Surrogate-model predictions

According to estimated r²SCAN+rVV10, Au (001) on top of ZnGa₂O₄ (001) (remark: this method failed a lab check: a work of adhesion's change between two substrates) has a work of separation (WoS) of 1.08 J m-2. At the estimated r²SCAN+rVV10 level, Cd(0001) on C-ended Ti3AlC(111) (antiperovskite structure) (remark: this method has passed no lab check, and failed one on pairs that react) shows a work of separation (WoS) of 1.88 J m-2. According to estimated r²SCAN+rVV10, a cubic Ir (111)/cubic BAs (111)B junction (remark: this method failed a lab check: work of separation) has a work of interfacial separation of 3.32 J m-2. At the estimated r²SCAN+rVV10 level, an orthorhombic Ca₂SiO₄ (010)/ferroelectric orthorhombic HfO₂ (210) junction shows a work of interfacial separation of 2.54 J m-2. According to estimated r²SCAN+rVV10, F-43m TiCoSb(110) on P2/c Lu2WO6(001) has a work of interfacial separation of 1.8 J m-2. According to estimated r²SCAN+rVV10, P21212 Pd7Se4(010) on P6/mmm ScB2(11-20) has a work of interfacial separation of 4 J m-2. At the estimated r²SCAN+rVV10 level, a CrB-type NiB (010)/cubic PdCu₃ (100) junction shows a work of interfacial separation of 3.15 J m-2. According to estimated r²SCAN+rVV10, a cubic ZrRh₃ (100)/orthorhombic AlInN₂ (010) [wurtzite (10-10)] junction (remark: this method failed a lab check: work of separation) has a work of interfacial separation of 3 J m-2. At the estimated r²SCAN+rVV10 level, Fm-3m Rh(111) on Fd-3m NdPt2(100) shows a work of interfacial separation of 3.74 J m-2. At the estimated r²SCAN+rVV10 level, an α-SrBr₂ (100)/rutile CoF₂ (101) junction shows a work of interfacial separation of 0.63 J m-2. At the estimated r²SCAN+rVV10 level, a hexagonal Ru (101̄1)/tetragonal Ba₄Sb₂O (101) junction (remark: this method failed a lab check: work of separation) shows a work of interfacial separation of 1.86 J m-2. At the estimated r²SCAN+rVV10 level, an orthorhombic PtGeSe (010)/cubic PbS (110) junction shows a work of interfacial separation of 0.5 J m-2.